# Estimates from a network trained on simulations for materials that may not exist (not first-principles results)

ML-r2SCAN+rVV10 run on Y2VO5 (yttrium vanadium oxide) (Pnma) finished: hole mass = 7.7 m₀
ML-r2SCAN run on Cs3Y(PO4)2 (P-3m1) finished: hole mass = 6.8 m₀
ML-r2SCAN+rVV10 run on NaInSnS4 (sodium indium tin sulfide) (I-4) finished: hole mass = 1.84 m₀
ML-r2SCAN run on ordered Ba0.75Sr0.25InSe2 (Cm) finished: hole mass = 0.97 m₀
ML-r2SCAN+rVV10 run on Ag4CuI5 (silver copper iodide) (P-1) finished: hole mass = 1.26 m₀
ML-HSE06 with spin-orbit coupling where it matters, averaged at 300 K, over all directions run on Be4Ge4SbAs7 (C2), carriers: holes finished: average hole effective mass (HSE06) = 0.290 m₀
ML-r2SCAN+rVV10 run on CsTlP4Se5 (P-62m) finished: hole mass = 1.71 m₀
ML-r2SCAN run on garnet-type Na3Ga3Te2O12 finished: hole mass = 8.2 m₀
ML-r2SCAN run on Sc2SiB2O8 (I4_1/amd) finished: hole mass = 3.5 m₀
ML-r2SCAN+U run on MnSn3F9 (manganese tin fluoride) (Cc) finished: hole mass = 6.4 m₀
ML-r2SCAN+rVV10 run on BaMnGeS4 (Fdd2) finished: hole mass = 8.7 m₀
ML-r2SCAN+rVV10 run on Ag4HfTe4 (silver hafnium telluride) (I-42m) finished: hole mass = 0.89 m₀
ML-r2SCAN+U run on Ac2MnO5 (P-62c) finished: hole mass = 4.1 m₀
ML-r2SCAN run on SrTa(PO4)2 (P1) finished: hole mass = 16.8 m₀
ML-r2SCAN+rVV10 run on ZnPuO2Cl2 (P4mm) finished: hole mass = 3.17 m₀
ML-r2SCAN+rVV10 run on Tl2BiBr5 (thallium bismuth bromide) (C2) finished: hole mass = 1.23 m₀